Estimates for ideal, clean interfaces

the hexagonal TaGe$_{2}$(0001)/tetragonal Ni$_{3}$P(101) interface was studied in surrogate r2SCAN+rVV10, where its ideal work of separation (W$_{sep}$) equals 3.25 J m⁻².
Within surrogate r2SCAN+rVV10, the hexagonal NbN(10$\bar{1}$1)/trigonal CaI$_{2}$(0001) interface (remark: this method failed a lab check: work of separation) is found to have an ideal work of separation (W$_{sep}$) of 0.59 J m⁻².
the hexagonal Ti$_{2}$AlN(0001)/hexagonal GaS(0001) interface was studied in surrogate r2SCAN+rVV10 (remark: this method failed a lab check: work of separation), where its ideal work of separation (W$_{sep}$) equals 1.85 J m⁻².
Within surrogate r2SCAN+rVV10, the orthorhombic FeP$_{2}$(001)/orthorhombic FeSe$_{2}$(010) interface is found to have an ideal work of separation (W$_{sep}$) of 1.8 J m⁻².
P4/mmm NbRu(111) on Pm-3m SrTl(110) was studied in surrogate r2SCAN+rVV10, where its ideal work of separation (W$_{sep}$) equals 2.56 J m⁻².
the cubic CdTe(100)/tetragonal NdOBr(001) interface was studied in surrogate r2SCAN+rVV10, where its ideal work of separation (W$_{sep}$) equals 0.19 J m⁻².
the cubic Na(100)/cubic PbS(100) interface was studied in surrogate r2SCAN+rVV10 (remark: this method failed a lab check: work of separation), where its ideal work of separation (W$_{sep}$) equals 0.56 J m⁻².
the trigonal HfS$_{2}$(0001)/monoclinic TlAsS$_{2}$(001) interface was studied in surrogate r2SCAN+rVV10, where its ideal work of separation (W$_{sep}$) equals 0.31 J m⁻².
Within surrogate r2SCAN+rVV10, R-3m Bi(01-15) on R-3m HgIn(11-20) is found to have an ideal work of separation (W$_{sep}$) of 0.77 J m⁻².
Pnma SrCO3(101) on Pnma LaBO3(101) was studied in surrogate r2SCAN+rVV10, where its ideal work of separation (W$_{sep}$) equals 1.57 J m⁻².
Within surrogate r2SCAN+rVV10, Pm-3n Mo3Si(110) on Fd-3m Ge(110) (remark: this method failed a lab check: work of separation) is found to have an ideal work of separation (W$_{sep}$) of 3.92 J m⁻².
Within surrogate r2SCAN+rVV10, Os(0001) on TaB(101) (CrB structure) (remark: this method has passed no lab check, and failed one on pairs that react) is found to have a separation work of 5.21 J m⁻².
I4/mmm ZrH2(101) on Fd-3m ZrW2(111) was studied in surrogate r2SCAN+rVV10, where its ideal work of separation (W$_{sep}$) equals 3.33 J m⁻².
the trigonal Ti$_{2}$O(0001)/orthorhombic SrSn(010) interface was studied in surrogate r2SCAN+rVV10, where its ideal work of separation (W$_{sep}$) equals 1.54 J m⁻².
Within surrogate r2SCAN+rVV10, the tetragonal CuAl$_{2}$(110)/cubic NbFeSb(110) interface (remark: this method failed a lab check: work of separation) is found to have an ideal work of separation (W$_{sep}$) of 2.67 J m⁻².
the orthorhombic BaBr$_{2}$(100)/cubic Na$_{3}$OCl(100) interface was studied in surrogate r2SCAN+rVV10, where its ideal work of separation (W$_{sep}$) equals 0.71 J m⁻².
the cubic ZnRh$_{2}$O$_{4}$(100)/cubic RbGeI$_{3}$(100) interface was studied in surrogate r2SCAN+rVV10, where its ideal work of separation (W$_{sep}$) equals 0.93 J m⁻².
Within surrogate r2SCAN+rVV10, the cubic Ir(110)/hexagonal TaB$_{2}$(10$\bar{1}$1) interface is found to have an ideal work of separation (W$_{sep}$) of 4.55 J m⁻².
the cubic V$_{3}$Si(100)/cubic ZrN(100) interface was studied in surrogate r2SCAN+rVV10, where its ideal work of separation (W$_{sep}$) equals 3.55 J m⁻².
Within surrogate r2SCAN+rVV10, P4/mmm FePt(001) on I-42m Cu2HgGeS4(110) (remark: this method failed a lab check: work of separation) is found to have an ideal work of separation (W$_{sep}$) of 2.59 J m⁻².
P63/mmc VP(10-10) on P4/nmm TmOI(001) was studied in surrogate r2SCAN+rVV10 (remark: this method failed a lab check: work of separation), where its ideal work of separation (W$_{sep}$) equals 0.24 J m⁻².
Within surrogate r2SCAN+rVV10, R-3m RbTmO2(0001) on R-3c InF3(01-12) is found to have an ideal work of separation (W$_{sep}$) of 0.53 J m⁻².
P4/mmm TiAl(001) on F-43m AlAs(110) was studied in surrogate r2SCAN+rVV10 (remark: this method failed a lab check: work of separation), where its ideal work of separation (W$_{sep}$) equals 2.85 J m⁻².
Within surrogate r2SCAN+rVV10, the orthorhombic NiB(010)/tetragonal ZnAl$_{2}$Te$_{4}$(100) interface (remark: this method failed a lab check: work of separation) is found to have an ideal work of separation (W$_{sep}$) of 0.72 J m⁻².